{"formula": "RbAuH3", "sg": "I4/mmm, No. 139", "xc": "ML-r2SCAN+rVV10 shifted to the HSE06 gap", "efficiency of an ideal solar cell 0.5 μm thick by direct absorption [%]": 5.2}
{"formula": "Rb2NbO3", "sg": "C2/m", "xc": "ML-r2SCAN shifted to the HSE06 gap", "efficiency of an ideal solar cell 0.5 μm thick by direct absorption [%]": 9.7}
{"formula": "FePaSiO6", "sg": "P312, No. 149", "xc": "ML-r2SCAN shifted to the HSE06 gap", "efficiency of an ideal solar cell 0.5 μm thick by direct absorption [%]": 0.8}
{"formula": "ScInTeS", "sg": "R3m", "xc": "ML-r2SCAN shifted to the HSE06 gap", "efficiency of an ideal solar cell 0.5 μm thick by direct absorption [%]": 3.4}
{"formula": "TlTcSe2I", "sg": "P2_1/m, No. 11", "xc": "ML-r2SCAN+rVV10 shifted to the HSE06 gap", "efficiency of an ideal solar cell 0.5 μm thick by direct absorption [%]": 26.3}
{"formula": "Ba2MnTiO6", "sg": "P-3m1", "xc": "ML-r2SCAN+U shifted to the HSE06 gap", "efficiency of an ideal solar cell 0.5 μm thick by direct absorption [%]": 0.5}
{"formula": "C5H5S5O5", "sg": "C2/c", "xc": "ML-r2SCAN+rVV10 shifted to the HSE06 gap", "efficiency of an ideal solar cell 0.5 μm thick by direct absorption [%]": 0.4}
{"formula": "barium gallate (BaGa2O4)", "sg": "P2_1/m, No. 11", "xc": "ML-r2SCAN shifted to the HSE06 gap", "efficiency of an ideal solar cell 0.5 μm thick by direct absorption [%]": 0.0}
{"formula": "Lu11Y5O24", "sg": "P1, No. 1", "xc": "ML-r2SCAN shifted to the HSE06 gap", "efficiency of an ideal solar cell 0.5 μm thick by direct absorption [%]": 0.0}
{"formula": "RbCrP2Se5S2", "sg": "C2", "xc": "ML-r2SCAN+rVV10 shifted to the HSE06 gap", "efficiency of an ideal solar cell 0.5 μm thick by direct absorption [%]": 10.8}
{"formula": "TlKSrBr4", "sg": "I4mm, No. 107", "xc": "ML-r2SCAN+rVV10 shifted to the HSE06 gap", "efficiency of an ideal solar cell 0.5 μm thick by direct absorption [%]": 0.0}
{"formula": "BaCaZnF6", "sg": "P2_1, No. 4", "xc": "ML-r2SCAN shifted to the HSE06 gap", "efficiency of an ideal solar cell 0.5 μm thick by direct absorption [%]": 0.0}
{"formula": "BaBiBSe4", "sg": "C2/m", "xc": "ML-r2SCAN+rVV10 shifted to the HSE06 gap", "efficiency of an ideal solar cell 0.5 μm thick by direct absorption [%]": 12.6}
{"formula": "In4GeS8", "sg": "R3m, No. 160", "xc": "ML-r2SCAN shifted to the HSE06 gap", "efficiency of an ideal solar cell 0.5 μm thick by direct absorption [%]": 21.9}
{"formula": "CoGa2VO6", "sg": "C2/c, No. 15", "xc": "ML-r2SCAN+U shifted to the HSE06 gap", "efficiency of an ideal solar cell 0.5 μm thick by direct absorption [%]": 4.7}
{"formula": "LiV2AsO8", "sg": "C2/m, No. 12", "xc": "ML-r2SCAN shifted to the HSE06 gap", "efficiency of an ideal solar cell 0.5 μm thick by direct absorption [%]": 0.1}